In place of calculations or measurements, all entries below give a machine-learned model's estimate of what the named method would yield. Some random noise has been added.

Method: ML-estimated r2SCAN meta-GGA; property: minimum segregation energy (interface minus semiconductor interior, at the most favourable site); structure: an extra O atom between lattice sites at the junction of TiAl (L10) and Ge(111) (remark: an idealized interface); value: -2.0 eV.
Our ML-estimated HSE06 hybrid DFT estimate of the binding energy (positive if they attract) (between neutral defects) for the Zr_W-Te_S complex in tungstenite (tungsten disulfide) (#194) is 0.5 eV.
Property: pairing energy (neutral pair from neutral constituents, energy cost of separating the pair); system: Mn in an interstitial position adjacent to substitutional Sb (Mn(i)–Sb(Ge)) in Ge; ML-estimated HSE06 hybrid DFT value: 0.4 eV.
Result for the Coᵢ-Ptᵢ associate in cuprite Cu₂O, ML-estimated HSE06 hybrid DFT level, binding energy (positive if they attract) (between neutral defects): 2.3 eV.
Here the association energy (energy released on pairing, with all species neutral) for the nearest-neighbour configuration of a single B atom replacing W and an adsorbed Fe atom in single-layer WSe₂ is given by ML-estimated HSE06 hybrid DFT as 4.01 eV.
Property: work of adhesion (energy per area to part the interface into relaxed surfaces, leaving the impurity where the energy is lower); system: rock salt-structured VN(001) coated with Rh(111), with 6.5e14 O atoms per square centimetre at the boundary (remark: not checked against measurements); ML-estimated r2SCAN meta-GGA value: 1.1 J/m².
If you need the segregation energy (best interface site versus semiconductor bulk, negative values favour pile-up) for interstitial Zr placed at the Zn (hcp)-on-Si(111) interface (remark: an idealized interface), ML-estimated r2SCAN meta-GGA gives -2.1 eV.
Within the ML-estimated r2SCAN meta-GGA approximation, the interfacial segregation energy for a-Al₀.₆Ti₀.₄O₁.₇ on Si(001) with Pd at an interstitial site at the interface (remark: an idealized interface; a learned potential made the glass) takes the value about -0.21 eV.
Density functional theory with ML-estimated r²SCAN+rVV10 puts the interfacial work of separation for antifluorite-structured Li₂O(111) covered first with P at 5.1 atoms per nm² and then with Sn(100) (remark: this method failed a lab check: a work of adhesion's change between two substrates) at about 0.5 J/m².
For the W–Pt complex (W_i–Pt_i) in diamond-cubic Ge, the ML-estimated HSE06 hybrid DFT complex binding energy for neutral pair from neutral constituents (positive if bound) is about 1.4 eV.
